Surrogate-model predictions

Crystal  Theory  Remark  Result
Fm-3m PbSe(100) on I-42d CuInTe2(001)  surrogate r²SCAN+rVV10  -  work of separation per unit area 0.3 J/m2
cubic LaAlO3(110) on top of CaPtO3(110)  surrogate r²SCAN+rVV10  -  work of separation per unit area 3.9 J/m2
P63/mmc Mo2GaC(0001) on I-42d MgSiAs2(100)  surrogate r²SCAN+rVV10  this method failed a lab check: work of separation  work of separation per unit area 3.4 J/m2
PdGa(100) on top of cubic C(100)  surrogate r²SCAN+rVV10  this method failed a lab check: work of separation  work of separation per unit area 2.6 J/m2
TaS2(0001) on top of NiO(100)  surrogate r²SCAN+rVV10  this method failed a lab check: work of separation  work of separation per unit area 1 J/m2
Sr(001) on Al2O3(100) (β-gallia structure)  surrogate r²SCAN+rVV10  this method failed a lab check: a work of adhesion's change between two substrates  interface separation energy 0.4 J/m2
Ta(110)/graphite-type C(0001) interface  surrogate r²SCAN+rVV10  this method failed its lab check  interface separation energy 1.2 J/m2
P6/mmm ThNi2(10-10) on Pm-3m Pd3Sn(111)  surrogate r²SCAN+rVV10  -  work of separation per unit area 3.2 J/m2
Ti6Ge5(011) on top of Mo2N(100)  surrogate r²SCAN+rVV10  -  work of separation per unit area 3.5 J/m2
W(110) on B-ended TaB2(0001) (aluminium diboride structure)  surrogate r²SCAN+rVV10  this method has passed no lab check, and failed one on pairs that react  interface separation energy 5 J/m2
Fm-3m Ag(100) on P6/mmm YCo5(0001)  surrogate r²SCAN+rVV10  -  work of separation per unit area 2.7 J/m2
Cu(100) on top of RbTbSe2(10-14)  surrogate r²SCAN+rVV10  this method failed a lab check: work of separation  work of separation per unit area 0.9 J/m2
ScRh3(100) on top of K(100)  surrogate r²SCAN+rVV10  -  work of separation per unit area 1.5 J/m2
Fm-3m NaF(100) on Fm-3m SrTe(100)  surrogate r²SCAN+rVV10  -  work of separation per unit area 0.4 J/m2
Tm(0001) on top of CdBr2(0001) [4H polytype]  surrogate r²SCAN+rVV10  this method failed a lab check: work of separation  work of separation per unit area 1.1 J/m2
C2/m NbSb2(20-1) on P-62m NaO(10-10)  surrogate r²SCAN+rVV10  this method failed a lab check: work of separation  work of separation per unit area 1 J/m2
P63/mmc Tm(0001) on P-4m2 CdZnTe2(112) [zincblende (110)]  surrogate r²SCAN+rVV10  this method failed a lab check: work of separation  work of separation per unit area 1.9 J/m2
YRh2(110) on top of HoMg(110)  surrogate r²SCAN+rVV10  -  work of separation per unit area 3.4 J/m2
Na(110) on top of BaI2(001)  surrogate r²SCAN+rVV10  this method failed a lab check: work of separation  work of separation per unit area 0.3 J/m2
CoGa(110) on top of Bi2TeO5(100)  surrogate r²SCAN+rVV10  this method failed a lab check: work of separation  work of separation per unit area 0.7 J/m2
FePt(001) on top of YSi(111)  surrogate r²SCAN+rVV10  -  work of separation per unit area 4.1 J/m2
NiSi2(110) on top of rhombohedral LaAlO3(11-20)  surrogate r²SCAN+rVV10  this method failed a lab check: work of separation  work of separation per unit area 1.5 J/m2
FePd(001) on top of AlGaAs2(112) [zincblende (110)]  surrogate r²SCAN+rVV10  this method failed a lab check: work of separation  work of separation per unit area 2.2 J/m2
MnF2(100) on top of KMgF3(100)  surrogate r²SCAN+rVV10  -  work of separation per unit area 0.5 J/m2
CaO(100) on top of SnO2(100)  surrogate r²SCAN+rVV10  -  work of separation per unit area 0.6 J/m2
C2/m Hf2Te(100) on Fm-3m Cs2TeCl6(110)  surrogate r²SCAN+rVV10  this method failed a lab check: work of separation  work of separation per unit area 1.1 J/m2
ThNi2(10-10) on top of PdSi(111)  surrogate r²SCAN+rVV10  -  work of separation per unit area 4.5 J/m2
Ta5N6(0001) on top of KCl(100)  surrogate r²SCAN+rVV10  this method failed a lab check: work of separation  work of separation per unit area 0.9 J/m2
Sb(0001) on N-ended Ta2N(11−21) (ε-Fe2N structure)  surrogate r²SCAN+rVV10  this method has passed no lab check, and failed one on pairs that react  interface separation energy 0.6 J/m2
Pm-3m TbMg(110) on Pnma Sb2S3(101)  surrogate r²SCAN+rVV10  this method failed a lab check: work of separation  work of separation per unit area 2.3 J/m2
Ni3Sn4(001) on top of InGaAs2(100) [zincblende (110)]  surrogate r²SCAN+rVV10  this method failed a lab check: work of separation  work of separation per unit area 1.2 J/m2
Ni(111) on top of V3B4(001)  surrogate r²SCAN+rVV10  -  work of separation per unit area 5 J/m2